ScNiRhSi2 (space group I-4m2)
functional: ML-DFT-r2SCAN
compression modulus: 166 GPa

SrCu3H4BrO4F3 (space group P-1)
functional: ML-DFT-HSE06
predicted band gap: 3.4 eV